Machine-learning estimates, not calculations

1. ZrW2(111) grown on Mo2C(010): estimated r²SCAN+rVV10 work per unit area to separate the interface into two free surfaces 5.42 J/m2
2. Ti5Si3(10-10) grown on Ti3AlN(110): estimated r²SCAN+rVV10 work per unit area to separate the interface into two free surfaces 4.67 J/m2
3. Cmcm HfGe2(021) on P-62m CaAgAs(10-10): estimated r²SCAN+rVV10 (remark: this method failed a lab check: work of separation) work per unit area to separate the interface into two free surfaces 1.62 J/m2
4. RbBr(100) grown on BaHCl(001): estimated r²SCAN+rVV10 work per unit area to separate the interface into two free surfaces 0.17 J/m2
5. Pd(100) grown on YbSi2(11-21): estimated r²SCAN+rVV10 work per unit area to separate the interface into two free surfaces 4.35 J/m2
6. VTc(100) grown on RbSmO2(0001): estimated r²SCAN+rVV10 (remark: this method failed a lab check: work of separation) work per unit area to separate the interface into two free surfaces 0.41 J/m2
7. Pm-3n V3Sn(100) on I4/mmm MoSi2(001): estimated r²SCAN+rVV10 work per unit area to separate the interface into two free surfaces 3.59 J/m2
8. InNbO4(110) grown on TaRuSb(110): estimated r²SCAN+rVV10 work per unit area to separate the interface into two free surfaces 1.7 J/m2
9. P21212 Pd7Se4(110) on P6/mmm YGa2(10-11): estimated r²SCAN+rVV10 work per unit area to separate the interface into two free surfaces 2.55 J/m2
10. AlGaN2(110) [wurtzite (10-10)] grown on BaCu2Se2(001): estimated r²SCAN+rVV10 work per unit area to separate the interface into two free surfaces 1.33 J/m2
11. LaRh(010) grown on Cu6Sn5(100): estimated r²SCAN+rVV10 work per unit area to separate the interface into two free surfaces 1.87 J/m2
12. HfH2(112) grown on PdCoO2(01-15): estimated r²SCAN+rVV10 work per unit area to separate the interface into two free surfaces 3.73 J/m2
13. Li(100) grown on HoS(100): estimated r²SCAN+rVV10 work per unit area to separate the interface into two free surfaces 0.96 J/m2
14. Pm-3m LuMg(110) on P4/nmm InBi(001): estimated r²SCAN+rVV10 work per unit area to separate the interface into two free surfaces 1.5 J/m2
15. BeSe(100) grown on Na3AgO2(001): estimated r²SCAN+rVV10 work per unit area to separate the interface into two free surfaces 1.39 J/m2
16. AlTi4N3(0001) grown on YCuS2(100): estimated r²SCAN+rVV10 (remark: this method failed a lab check: work of separation) work per unit area to separate the interface into two free surfaces 2.14 J/m2
17. Y2SiO5(001) (X2 oxyorthosilicate structure)/In(101) interface: estimated r²SCAN+rVV10 (remark: this method failed a lab check: a work of adhesion's change between two substrates) reversible work per unit area to separate the interface into two free surfaces 0.76 J/m2
18. PaAs2(001) grown on PdSe2(001): estimated r²SCAN+rVV10 (remark: this method failed a lab check: work of separation) work per unit area to separate the interface into two free surfaces 1.01 J/m2
19. Th(111) grown on CaCrO4(110): estimated r²SCAN+rVV10 (remark: this method failed a lab check: work of separation) work per unit area to separate the interface into two free surfaces 3.04 J/m2
20. Pd(110) grown on BaMoO3(100): estimated r²SCAN+rVV10 work per unit area to separate the interface into two free surfaces 2.23 J/m2
21. V2GaC(10-10) grown on AgInS2(101): estimated r²SCAN+rVV10 (remark: this method failed a lab check: work of separation) work per unit area to separate the interface into two free surfaces 1.16 J/m2
22. Mn2Au(001) grown on CdCN2(01-12): estimated r²SCAN+rVV10 (remark: this method failed a lab check: work of separation) work per unit area to separate the interface into two free surfaces 1.19 J/m2
23. Sb2Te(0001) grown on TiAl(101): estimated r²SCAN+rVV10 work per unit area to separate the interface into two free surfaces 1.29 J/m2
24. P-3m1 Zr5Te6(11-20) on P-3m1 SrZn2P2(0001): estimated r²SCAN+rVV10 (remark: this method failed a lab check: work of separation) work per unit area to separate the interface into two free surfaces 1.27 J/m2